Surrogate-model predictions

Task: estimate the surrogate HSE06 result for the K_Hf-Ta_Hf pair in polar orthorhombic HfO2 (Pca21) (remark: shallow levels aren't counted).
Answer: +1/0 level relative to the VBM 0.91 eV